Machine-learning estimates, not calculations

compound & symmetry & system & method & result \\
\hline
4H-SiC & - & Mg_Si-Mn_C pair & ML-HSE06 & association energy for Mg_Si(-2) + Mn_C(+1) → Mg_Si–Mn_C(-1) 1.99 eV \\
α-Al2O3 & R-3c & P on O's site next to interstitial N & ML-predicted HSE06 & binding energy of the complex formed via P_O(+3) + N_i(+1) → P_O–N_i(+4) 2.01 eV \\
monoclinic HfO2 & P21/c & Ba_Hf-K_Hf pair & estimated HSE06 & energy released by the reaction Ba_Hf(-2) + K_Hf(-3) → Ba_Hf–K_Hf(-5) -0.42 eV \\
wurtzite GaN & - & Ta on Ga's site next to interstitial Fe & surrogate HSE06 & association energy for Ta_Ga(+1) + Fe_i(0) → Ta_Ga–Fe_i(+1) 0.55 eV \\
β-Ga2O3 & - & Be on Ga's site next to La on Ga's site & ML-HSE06 & energy released by the reaction Be_Ga(0) + La_Ga(0) → Be_Ga–La_Ga(0) 0.61 eV \\
c-In2O3 & - & vacancy left by a missing In atom and a single Li atom replacing In side by side & ML-HSE06 & neutral-state association energy 1.7 eV \\
wurtzite AlN & - & B_Al-Se_N pair & ML-estimated HSE06 & binding energy when E_F lies at mid-gap 1.16 eV \\
diamond cubic Si & Fd-3m & As_Si-Cu_i pair & estimated HSE06 & reaction energy gain for As_Si(+1) + Cu_i(0) → As_Si–Cu_i(+1) 0.04 eV \\
diamond & - & N_i defect in the first coordination shell of a single N atom replacing C & surrogate HSE06 & neutral binding energy 4.24 eV \\
monoclinic ZrO2 & P21/c & 1NN complex of a single Cl atom replacing O with B occupying one Zr site & estimated HSE06 & Fermi-level-dependent binding energy at the host's own trapped hole's level 2.29 eV \\
crystalline InGaZnO4, with Ga and Zn ordered in rows & - & Na on In's site next to a vacancy of In & ML-estimated HSE06 & binding energy (positive if they attract) (Fermi level at mid-gap) 0.23 eV \\
sinoite (Si2N2O) & - & Ca substituting for Si next to O at a site normally held by N & surrogate HSE06 & neutral complex dissociation energy 5.59 eV \\
quartz (SiO2) & P3221 & single K interstitial with an empty Si lattice site as its nearest neighbour & estimated HSE06 & binding energy (positive if they attract) (Fermi level at the conduction band's bottom) 2.8 eV \\